Machine-learning estimates for known or invented materials:

| compound | symmetry | case | functional | remark | valence band maximum below the vacuum level [eV] |
|---|---|---|---|---|---|
| Na₃NbO₄ | #62 | (210) surface | ML-r²SCAN | - | 5.38 |
| Ba₃Cd₂Er₂As₂O₅ | #139 | (110) surface | ML-r²SCAN | 4f levels left out | 3.14 |
| CaNb₂O₄ | #57 | (100) surface | ML-r²SCAN | - | 2.49 |
| Y₂WO₆ | #41 | (110) surface | ML-r²SCAN | - | 6.90 |
| NaMnO₂(SO₄)·H₂O | #14 | (102̄) surface | ML-r²SCAN | - | 7.06 |
| Sr₃Ca₃AlGaSb₆ | #41 | (111) surface | ML-r²SCAN | - | 3.86 |
| Li6Ca10Ag9Cl35 | P-1 | (001) surface | ML-r²SCAN | - | 6.86 |
| NaAl7ON7H | C2/m | (110) surface | ML-r²SCAN | - | 4.70 |
| CdZn₄S₅ | #44 | (101) surface | ML-r²SCAN | - | 6.33 |
| Zn₂Mn(PO₄)₂ | #14 | (101̄) surface | ML-r2SCAN+U | - | 6.55 |
| Ce₄Mg₄Te₄Au₂Se₆S₅ | #5 | (001) surface | ML-r²SCAN | - | 5.78 |
| Zn27OS26 | F-43m | (110) surface | ML-r²SCAN | - | 6.28 |
| K₄CdSbAs | #160 | (0001) surface | ML-r²SCAN | - | 2.57 |
| LiBaYSe₃ | #63 | (131) surface | ML-r2SCAN+rVV10 | - | 4.87 |
| Hf₂SiN₄ | #29 | (001) surface | ML-r2SCAN+rVV10 | - | 5.90 |
| Gd₂DyH₃Br₆ | #1 | (11̄0) surface | ML-r2SCAN+rVV10 | 4f levels left out | 6.99 |